ML-r²SCAN gives Hf3MgIn24Ni24Pd8 (P-4m2) an interband ε2 at 1.25 eV of 22.5.
ML-r²SCAN predicts that Al3ZnSi12Ag4 (Cm) has a density of states at the Fermi level of 0.162 per eV per atom.
ML-r²SCAN predicts that Mg5Rh4Ga2 (P-1) has an interband ε2 at 0.75 eV of 35.7.
ML-r²SCAN predicts that MgV6Ge6 (P6/mmm, hexagonal) has an unsigned degree of spin polarisation at EF of 1.3 %.
ML-r2SCAN+rVV10 and r2SCAN gives NbBrO2F6 (P213, cubic) an electron polaron binding energy of 368 meV.
ML-r2SCAN+U shifted to the HSE06 gap gives Ca3Al2Si4O14 (C2/c, monoclinic) a n∞ of 1.68.
ML-r²SCAN gives LiHf2N3 (R-3m) a volume of 11.6 Å³ per atom.
ML-r²SCAN predicts that Nb8MgH2Sb4 (I-42m) has an interband ε2 at 2 eV of 22.1.
ML-r²SCAN gives Sc6IrSn2 (P-62m, hexagonal) a volume of 22.6 Å³ per atom.
ML-r²SCAN gives ScNiAuO3 (Cmmm, orthorhombic) an estimated fundamental gap including spin–orbit effects of 0.51 eV.
ML-r²SCAN predicts that Mo3In (Pm-3n, cubic) has a lowest plasmon excitation energy of 19.5 eV.
ML-HSE06 with spin–orbit coupling gives InGaAs (In fraction 0.9375)/MgS0.125Se0.3125Te0.5625, coherently strained to (001)-oriented GaSb an estimated Eg(In0.9375Ga0.0625As) of 0.256 eV.